Estimated by a model fitted to DFT

Ca(001) in contact with Ta-ended tungsten carbide-type TaN(0001) by ML-estimated r2SCAN+rVV10 (remark: this method has passed no lab check, and failed one on pairs that react) → W$_{sep}$ 2.49 J/m^2
P213 PtAl(111) on Fm-3m Yb(111) by ML-estimated r2SCAN+rVV10 → W$_{sep}$ 3.7 J/m^2